Estimated by a model fitted to DFT

With surrogate r²SCAN+rVV10, we obtain for a film of SrTiO3 (110) [Pm-3m] on NaYS2 (10-14) [R-3m] an ideal work of separation of 0.9 J/m^2.

Calculations on a film of TiGa3 (101) [I4/mmm] on TaRu (110) [P4/mmm] with surrogate r²SCAN+rVV10 yield an ideal work of separation of 3.88 J/m^2.

With surrogate r²SCAN+rVV10, we obtain for a film of Nb5Se4 (110) [I4/m] on Y2Ge2O7 (001) [P43212] (remark: this method failed a lab check: work of separation) an ideal work of separation of 0.92 J/m^2.

With surrogate r²SCAN+rVV10, we obtain for a film of Ag (111) [Fm-3m] on Ni3S2 (10-11) [R32] an ideal work of separation of 1.4 J/m^2.

Calculations on a film of Ru (0001) [P63/mmc] on RuO2 (110) [P42/mnm] with surrogate r²SCAN+rVV10 yield an ideal work of separation of 2.6 J/m^2.

Calculations on a film of HoAs (100) [Fm-3m] on FeCo (110) [Pm-3m] with surrogate r²SCAN+rVV10 yield an ideal work of separation of 2.4 J/m^2.

Calculations on a film of Ti3SiC2 (0001) [P63/mmc] on BaPd (010) [Cmcm] with surrogate r²SCAN+rVV10 yield an ideal work of separation of 1.95 J/m^2.

Calculations on I4/mcm Zr2Si(101) on I4/mmm MoSi2(101) with surrogate r²SCAN+rVV10 yield an ideal work of separation of 3.7 J/m^2.

With surrogate r²SCAN+rVV10, we obtain for a film of PdSi (011) [Pnma] on Ca5P3O12F (11-20) [P63/m] (remark: this method failed a lab check: work of separation) an ideal work of separation of 1.06 J/m^2.

Calculations on a film of Cu2GeTe3 (010) [Imm2] on TiC (100) [Fm-3m] with surrogate r²SCAN+rVV10 yield an ideal work of separation of 1.02 J/m^2.

With surrogate r²SCAN+rVV10, we obtain for a film of Ti2N (110) [P42/mnm] on RbDyO2 (0001) [R-3m] (remark: this method failed a lab check: work of separation) an ideal work of separation of 0.44 J/m^2.

With surrogate r²SCAN+rVV10, we obtain for Fddd TiGe2(001) on R-3m Al4C3(0001) (remark: this method failed a lab check: work of separation) an ideal work of separation of 1.12 J/m^2.